Learned estimates of DFT results for materials that may not exist.

[ML-r2SCAN] TiAl on InAs(110): interface energy = 0.39 J/m²